Output of a DFT surrogate for materials that may not exist.

Within ML-DFT (r2SCAN), orthorhombic Ba4Ni8Ru10Pt2Au (Immm) is found to have a total solar absorptance of an opaque surface of 37 %.